LaAgSb2O5 (Pc) / ML-r2SCAN / estimated min. direct gap: 1.99 eV
As2MgSrZn (P3m1) / ML-HSE06 / estimated min. direct gap: 1.47 eV
BiPaO4 (P63mc) / ML-r2SCAN / estimated min. direct gap: 3.04 eV
La2Mg2Nd4NiO4S8 (P-1) / ML-r2SCAN (remark: 4f levels left out) / estimated min. direct gap: 1.42 eV